Within ML-DFT (r2SCAN), Zr9NbCu3S13 [P4/nmm] is found to have a ρλ product along the best axis of 16 ×10⁻¹⁶ Ω m².

Sr3YIn2 [C2/m] was studied in ML-DFT (r2SCAN), where its ρλ product along the best axis equals 36 ×10⁻¹⁶ Ω m².

Y3P2Se [P-3m1] was studied in ML-DFT (r2SCAN), where its ρλ product along the best axis equals 22 ×10⁻¹⁶ Ω m².

Y2Ga9Ni2Pt [C2/c] was studied in ML-DFT (r2SCAN), where its ρλ product along the best axis equals 16 ×10⁻¹⁶ Ω m².

Within ML-DFT (r2SCAN), CaY6Ga4 [P-6m2] is found to have a ρλ product along the best axis of 51 ×10⁻¹⁶ Ω m².

Within ML-DFT (r2SCAN), Pd6Sb2As [P-62m] is found to have a ρλ product along the best axis of 11 ×10⁻¹⁶ Ω m².

AuScTe3 [P-1] was studied in ML-r2SCAN+rVV10, where its ρλ product along the best axis equals 103 ×10⁻¹⁶ Ω m².

Pd3Se [P-31m] was studied in ML-DFT (r2SCAN), where its ρλ product along the best axis equals 15 ×10⁻¹⁶ Ω m².

Within ML-DFT (r2SCAN), Sc2ZnIn2 [Amm2] is found to have a ρλ product along the best axis of 12 ×10⁻¹⁶ Ω m².

Y6CoTe2 [P-62m] was studied in ML-DFT (r2SCAN), where its ρλ product along the best axis equals 21 ×10⁻¹⁶ Ω m².

Sc5Ti8AgIr6Os6 [I4mm] was studied in ML-DFT (r2SCAN), where its ρλ product along the best axis equals 21 ×10⁻¹⁶ Ω m².

Sc7AlGaFe3 [I4/mmm] was studied in ML-DFT (r2SCAN), where its ρλ product along the best axis equals 22 ×10⁻¹⁶ Ω m².